Machine-learning estimates (not calculations)

With ML-DFT-r2SCAN, we obtain for NbB4 (P4/mbm) a 633 nm reflectance of 54.7 %.
With ML-DFT-r2SCAN, we obtain for Cu5GaZn6 (Cmmm) a plasmonic quality factor −ε_1/ε_2 at 633 nm of 0.72.
Calculations on Ca2LaNi2Pt7 intermetallic (R-3m, #166) with ML-DFT-r2SCAN yield a (ρλ)_max (worst transport axis) of 30.8 ×10⁻¹⁶ Ω m².
Calculations on Li2MgAl3CuSiO10 (P21) (at 300 K) with ML-DFT-r2SCAN yield a median phonon lifetime (heat-carrying modes) of 11.6 ps.
Calculations on Mg2PN3 (Cmce, #64) with ML-DFT-r2SCAN yield a max. phononic bandgap width of 98 cm⁻¹.
Calculations on a Co substitutional on Sn in ordered ZnSn0.5Ge0.5P2 (I-4, #82) with ML-DD-RSH-CAM (remark: further charges may be stable) yield a transition level ε(−1/0) measured down from the CBM of 1.42 eV.
With ML-DFT-r2SCAN, we obtain for the sodium vanadium oxide NaVO4 (I-4, #82) a r2SCAN E_g w/o SOC of 2.71 eV.
Calculations on ordered Hf1.5Ti0.5Si (Fmm2, #42) with ML-DFT-r2SCAN yield an absorption cross section per unit volume of a small sphere in water from 400 to 700 nm of 13.6 μm²/μm³.